# Learned estimates of DFT results for known or invented materials

## Ho2NiGeO6 in Pmc21
ML-DFT-HSE06 results
remark: 4f levels left out
estimated VBM–CBM gap: 4.3 eV

## NaAl(CO3)2 in R-3
ML-DFT-r2SCAN results
incompressibility: 82 GPa

## ZrY2Pt5 in I4/mmm
ML-DFT-r2SCAN results
Drude plasma frequency: 3.9 eV

## N1 Nd1 O4 in C2
ML-DFT-r2SCAN results
electronic dielectric constant: 3.2

## crystalline Ti3Ir deposited on a-HfO2, with 7 O/nm² at the interface
ML-DFT-r2SCAN results
remark: a learned potential made the glass
rigid work of separation: 4.1 J/m²

## Rb2SrP4O12 in I-4, Rb vacancy
ML-r²SCAN with HSE06 band edges results
remark: further charges may be stable
(0/-) charge transition level above the VBM: 1.8 eV

## Bi1 Ni1 Zn1 in P2_13, (201) facet
ML-RPBE results
work function Φ: 4.1 eV

## Ag1 Li1 S4 Tl2 in I-4, at 300 kelvin
ML-r²SCAN+rVV10 results
isotopically pure κph: 1.5 W/m-K

## Cu1 Ga1 Se4 Zn2 in I-42m, In-on-Zn substitution (In_Zn), defect formation energy minimized over growth conditions
ML-r²SCAN with HSE06 band edges results
remark: further charges may be stable
ΔHf (EF = E_VBM + Eg/2): 0.3 eV

## AgV4O10 in P1
ML-DFT-HSE06 results
remark: without LO-TO splitting
highest-frequency Γ mode without LO–TO splitting: 1020 cm^-1

## PdSn3 on O-terminated diamond(110)
ML-r²SCAN with HSE06 band edges results
remark: this method failed a lab check
Schottky barrier to the conduction band: 3.9 eV

## In0.4375Ga0.5625P/Al0.125Ga0.875As0.25P0.75 on GaAs(001)
ML-HSE06+SOC results
remark: this method failed a lab check
valence band discontinuity ΔEv (positive if higher in In0.4375Ga0.5625P): -0.2 eV

## Y3Ge5 in contact with β-Ga2O3(001)
ML-r²SCAN with HSE06 band edges results
remark: this method failed a lab check
Schottky barrier to the conduction band: 0.0 eV

## Np5H5Br18Cl12 in C2
ML-r²SCAN+rVV10 results
electron effective mass m*: 31 mₑ

## La0.5Bi0.5ScO3/PbZr0.25Sn0.75O3, (001) orientation, at the in-plane lattice constant of CaHfO3
an ML model of a dielectric-dependent hybrid+SOC results
remark: this method failed a lab check
conduction band discontinuity ΔEc (positive if higher in PbZr0.25Sn0.75O3): -0.7 eV

## crystalline Rh3Pt deposited on a-Al2O3
ML-DFT-r2SCAN results
remark: a learned potential made the glass; this method failed a lab check
eWF: 5.3 eV